Surrogate-model predictions

Calculations on a Cu_Ga substitution paired with F at a N site in wurtzite GaN with ML-predicted HSE06 (remark: shallow levels aren't counted) yield a +1/0 ionization level above the VBM of 0.72 eV.

Calculations on a complex of Sn at a Hf site and a W atom occupying a Hf site in HfO2 (Pca21) with ML-predicted HSE06 (remark: shallow levels aren't counted) yield a +2/+1 charge-state transition energy above the VBM of 3.08 eV.

With surrogate HSE06, we obtain for a nearest-neighbor pair of Zr in place of one Al atom and substitutional Sn on the Al sublattice in wurtzite AlN (P63mc) (remark: shallow levels aren't counted) a position of the 0/-1 level above the VBM of 4.63 eV.

Calculations on Ba on the Zr site next to Ga on the Zr site in monoclinic ZrO2 with estimated HSE06 (remark: shallow levels aren't counted) yield a 0/-1 charge-state transition energy above the VBM of 0.84 eV.